| compound | space group | method | Δn(λ → ∞) |
|---|---|---|---|
| SnK$_2$I$_4$ | #65 | ML-r2SCAN+rVV10 shifted to the HSE06 gap | 0.045 |
| Bi$_{23}$LuGe$_2$O$_{40}$ | #1 | ML-r2SCAN shifted to the HSE06 gap | 0.0235 |
| K5Fr(CO3)Se3 | P-1 | ML-r2SCAN shifted to the HSE06 gap | 0.189 |
| TlNa$_3$Br$_4$ | #139 | ML-r2SCAN shifted to the HSE06 gap + spin-orbit coupling | 0.069 |
| PdGeS$_3$ | #148 | ML-r2SCAN+rVV10 shifted to the HSE06 gap | 0.34 |
| C$_8$H$_{13}$As$_2$O$_5$B | #7 | ML-r2SCAN+rVV10 shifted to the HSE06 gap | 0.075 |
| Be$_5$Li$_2$As$_4$ | #63 | ML-r2SCAN shifted to the HSE06 gap | 0.091 |
| CeTlNaF$_6$ | #163 | ML-r2SCAN shifted to the HSE06 gap | 0.0143 |
| RbAgPdF6 | C2/c | ML-r2SCAN shifted to the HSE06 gap | 0.153 |
| ordered Sr$_{0.5}$Ca$_{0.5}$O | #59 | ML-r2SCAN+rVV10 shifted to the HSE06 gap | 0.0069 |
| Si$_{12}$H$_{28}$O$_4$P$_2$Zn$_4$ | #2 | ML-r2SCAN+rVV10 shifted to the HSE06 gap | 0.088 |
| AcHSe | P-6m2 | ML-r2SCAN shifted to the HSE06 gap | 0.029 |
| Rb7GaP8O24 | P1 | ML-r2SCAN+rVV10 shifted to the HSE06 gap | 0.0128 |
| VAlO$_4$ | #82 | ML-r2SCAN shifted to the HSE06 gap | 0.0043 |
| C$_{19}$H$_{20}$S$_4$ | #1 | ML-r2SCAN+rVV10 shifted to the HSE06 gap | 0.42 |
| Pd3GeO8 | R-3m | ML-r2SCAN shifted to the HSE06 gap | 0.33 |